Learned estimates of DFT results for real and hypothetical materials:

La2Sc12Ta5Rh5 [Immm] was studied in ML-r2SCAN meta-GGA, where its unscreened plasma frequency equals 2.16 eV.
Co9Al7 [Pm-3m] was studied in ML-r2SCAN meta-GGA, where its unscreened plasma frequency equals 3.75 eV.
Within ML-r2SCAN meta-GGA, Ca3PrAs4Pd5Pb [R3m] is found to have an unscreened plasma frequency of 3.57 eV.
TaWCo2 [I4/mmm] was studied in ML-r2SCAN meta-GGA, where its unscreened plasma frequency equals 4.59 eV.
Pd12GeBi3 [P42mc] was studied in ML-r2SCAN meta-GGA, where its unscreened plasma frequency equals 3.22 eV.
HfCuZn2 [P4/mmm] was studied in ML-r2SCAN meta-GGA, where its unscreened plasma frequency equals 5.80 eV.
Ra4Sc3As8PbO32 [C2/m] was studied in ML-r2SCAN meta-GGA, where its unscreened plasma frequency equals 0.35 eV.
Cu24Ge7Te [Imm2] was studied in ML-r2SCAN meta-GGA, where its unscreened plasma frequency equals 4.92 eV.
Within ML-r2SCAN meta-GGA, Ho2Co3Ge [P63/mmc] is found to have an unscreened plasma frequency of 2.33 eV.
Within ML-r2SCAN meta-GGA, Sr3Mn2Zn11Fe8Ag [P4/mmm] is found to have an unscreened plasma frequency of 3.19 eV.
Within ML-r2SCAN meta-GGA, Cu2Ni4PdAu4 [P4/mmm] is found to have an unscreened plasma frequency of 5.09 eV.
Ba2RhH6 [Fm-3m] was studied in ML-r2SCAN meta-GGA, where its unscreened plasma frequency equals 2.69 eV.
SrAg4In4 [I4/m] was studied in ML-r2SCAN meta-GGA, where its unscreened plasma frequency equals 4.30 eV.
Ni3SnSb5 [P2/m] was studied in ML-r2SCAN meta-GGA, where its unscreened plasma frequency equals 3.98 eV.
Ho3Te2SeS [C2/m] was studied in ML-r2SCAN meta-GGA, where its unscreened plasma frequency equals 2.89 eV.
Ir9CoGa2 [P4/mmm] was studied in ML-r2SCAN meta-GGA, where its unscreened plasma frequency equals 3.76 eV.
Hf4ZnSi [I422] was studied in ML-r2SCAN meta-GGA, where its unscreened plasma frequency equals 3.36 eV.
Y2Hf5Zr3Cu12Au18 [I4/mmm] was studied in ML-r2SCAN meta-GGA, where its unscreened plasma frequency equals 3.53 eV.
Within ML-r2SCAN meta-GGA, La3ZnIn3 [C2/m] is found to have an unscreened plasma frequency of 1.72 eV.
Within ML-r2SCAN meta-GGA, Y3Mg3Pd2Al [P-62m] is found to have an unscreened plasma frequency of 3.62 eV.
NiPt2Ge6 [C2/m] was studied in ML-r2SCAN meta-GGA, where its unscreened plasma frequency equals 4.07 eV.
Within ML-r2SCAN+rVV10, Y6CuGe2Te5Se3 [R3] is found to have an unscreened plasma frequency of 1.96 eV.
Within ML-r2SCAN meta-GGA, BAu4Sn [Cmmm] is found to have an unscreened plasma frequency of 5.79 eV.
Within ML-r2SCAN meta-GGA, Sn4Zn2O [Fd-3m] is found to have an unscreened plasma frequency of 2.50 eV.
Y14Al2CoIrPd [Pmm2] was studied in ML-r2SCAN meta-GGA, where its unscreened plasma frequency equals 1.53 eV.
Ba2IrPt2 [R-3m] was studied in ML-r2SCAN+rVV10, where its unscreened plasma frequency equals 3.01 eV.
Within ML-r2SCAN meta-GGA, Ag2Sb3S6 [C2/m] is found to have an unscreened plasma frequency of 2.71 eV.
IrCu3Zn [P21/m] was studied in ML-r2SCAN meta-GGA, where its unscreened plasma frequency equals 4.43 eV.
CuGe3Se4 [Pmn21] was studied in ML-r2SCAN meta-GGA, where its unscreened plasma frequency equals 2.68 eV.
Within ML-r2SCAN meta-GGA, MgTi5Pt6 [Immm] is found to have an unscreened plasma frequency of 3.24 eV.
Within ML-r2SCAN meta-GGA, Tb4HgS2 [R-3m] is found to have an unscreened plasma frequency of 2.52 eV.
Within ML-r2SCAN meta-GGA, Hf3IrIn2 [P-3m1] is found to have an unscreened plasma frequency of 2.95 eV.